Estimated by a model fitted to DFT

At the estimated r2SCAN+rVV10 level, Pm-3m Pd3Sn(111) on Amm2 BaTiO3(010) (remark: this method failed a lab check: work of separation) shows a work of separation (WoS) of 0.88 J m-2.

At the estimated r2SCAN+rVV10 level, rutile RuO2 (100) on top of cubic ScPt3 (110) shows a work of separation (WoS) of 2.81 J m-2.